Estimates for ideal, clean interfaces

Within estimated r2SCAN+rVV10, P63/mmc Cr2AlC(0001) on P-6m2 ZrTe(11-20) is found to have an ideal work of separation (W_sep) of 2.91 J m⁻².